ML estimates for known or invented materials (not calculations):

compound; method; interface energy [J/m²]
K deposited on CdZnTe2(110); ML-r²SCAN; -2.0